Output of a DFT surrogate for materials that may not exist (not simulated directly).

Q: What does ML-r²SCAN give for Mg2Ti (P6222)?
A: The R(550 nm) is 64 %.

Q: What does ML-r²SCAN give for Y<sub>3</sub>Si<sub>2</sub>Sn<sub>4</sub> (C2/m)?
A: The worst-axis resistivity scaling figure of merit ρ<sub>0</sub> × λ is 34 ×10⁻¹⁶ Ω m².

Task: estimate the ML-r²SCAN result for Y<sub>2</sub>RhSc (P4/mmm).
Answer: R(450 nm) 41 %

Task: estimate the ML-HSE result for AgYHfS4 (Imma).
Answer: high-frequency polarizability α<sub>∞</sub> 24 Å³ per formula unit

Task: estimate the ML-r2SCAN+rVV10 and r2SCAN result for Tl2S3 (Imm2).
Answer: maximum longitudinal piezoelectric voltage coefficient g<sub>33</sub>* 190 mV m/N

Q: What does ML-r2SCAN+rVV10 shifted to the HSE06 gap give for RbAgHfSeS<sub>2</sub> (P2<sub>1</sub>/m)?
A: The birefringence at 589 nm is 0.4.

Q: What does ML-r2SCAN+rVV10 give for K<sub>2</sub>YAcSe<sub>4</sub> (P1) (at T = 300 K)?
A: The median lifetime of the phonons responsible for heat conduction is 11 ps.

Q: What does ML-r²SCAN give for Mg<sub>5</sub>In<sub>6</sub>Ga<sub>4</sub>Co<sub>5</sub> (P-3m1)?
A: The minimum plasma frequency is 1.9 eV.